Machine-learning estimates for known or invented materials (not first-principles results):

ML-r2SCAN+U predicts that GeTiPt2O8 (space group P-42_1m, No. 113) (remark: without LO-TO splitting) has an ω_max(Γ) of 799 cm^-1.